## amorphous N22In11Te67
ML-r²SCAN with HSE06's shift results
remark: a learned potential made the glass; this method failed a lab check
estimated band gap energy by the Tauc method: 0.80 eV

## Si0.78Y0.22O1.89 glass
ML-r²SCAN with HSE06's shift results
remark: a learned potential made the glass; this method failed a lab check
estimated band gap energy by the Tauc method: 6.62 eV

## Ti0.6Zr0.22Zn0.18O1.82 glass
ML-r²SCAN with HSE06's shift results
remark: a learned potential made the glass; this method failed a lab check
estimated band gap energy by the Tauc method: 4.14 eV

## amorphous Hf22In26P10Se42
ML-r²SCAN with HSE06's shift results
remark: a learned potential made the glass; this method failed a lab check
estimated band gap energy by the Tauc method: 1.53 eV